# Predictions of a model fitted to DFT for possibly hypothetical materials

formula, theory, mass density (ρ) [g/cm3]
a-As0.09Sb0.2Se0.71, an ML model of a learned potential, 4.81
amorphous Sr71As21Mg8 oxide, an ML model of a learned potential, 4.25
"amorphous silicon magnesium oxynitride (Mg/(Si+Mg) = 0.13, N/(N+O) = 0.16)", an ML model of a learned potential, 2.45
amorphous Si41Ta30Mg17La12 oxide, an ML model of a learned potential, 4.75
amorphous Ge26Sb15Te59, an ML model of a learned potential, 5.71
amorphous Al45Si42La13 oxynitride with 27% N, an ML model of a learned potential, 3.41
a-As0.53Te0.47, an ML model of a learned potential, 5.31
"amorphous silicon scandium titanium oxynitride (Sc/(Si+Sc+Ti) = 0.19, Ti/(Si+Sc+Ti) = 0.12, N/(N+O) = 0.23)", an ML model of a learned potential, 2.81
amorphous Mg45Si38Al17 oxide, an ML model of a learned potential, 2.67
amorphous indium oxynitride (N/(N+O) = 0.39), an ML model of a learned potential, 5.02
a-Y0.4Al0.38La0.11Si0.11O1.555, an ML model of a learned potential, 4.29
"amorphous silicon aluminum scandium oxynitride (Al/(Si+Al+Sc) = 0.31, Sc/(Si+Al+Sc) = 0.09, N/(N+O) = 0.05)", an ML model of a learned potential, 2.52
amorphous Sb24S33Se43, an ML model of a learned potential, 4.28
amorphous germanium oxynitride (N/(N+O) = 0.05), an ML model of a learned potential, 3.26
a-Si0.43Sc0.33Y0.18Ti0.06O1.745, an ML model of a learned potential, 3.38
a-As0.14Se0.29S0.57, an ML model of a learned potential, 2.94
a-Si0.16Te0.57Se0.27, an ML model of a learned potential, 4.62
amorphous Sb19Si7Se69S5, an ML model of a learned potential, 4.43
a-Si0.42Y0.31Ge0.27O1.845, an ML model of a learned potential, 3.52
a-Ga0.05Si0.09As0.18Se0.68, an ML model of a learned potential, 3.96
a-Si0.11As0.16Se0.16S0.57, an ML model of a learned potential, 2.59
a-Ge0.59Sb0.1Se0.06S0.25, an ML model of a learned potential, 4.41
a-Si0.12Sb0.21Te0.41S0.26, an ML model of a learned potential, 4.46
amorphous Ge19Sb19Te32S30, an ML model of a learned potential, 4.62
"amorphous silicon aluminum oxynitride (Al/(Si+Al) = 0.07, N/(N+O) = 0.32)", an ML model of a learned potential, 2.57
a-As0.31Te0.55Se0.14, an ML model of a learned potential, 5.27
amorphous Al45Sc35Mg20 oxide, an ML model of a learned potential, 3.30
a-Ga0.19Ge0.08Te0.48S0.25, an ML model of a learned potential, 4.74
a-Al0.5Y0.3Mg0.12Ta0.08O1.52, an ML model of a learned potential, 4.33
a-Sb0.15Se0.18S0.67, an ML model of a learned potential, 3.18
amorphous Sb52La28Al20 oxide, an ML model of a learned potential, 4.87
amorphous Sb83Sr17 oxide, an ML model of a learned potential, 4.46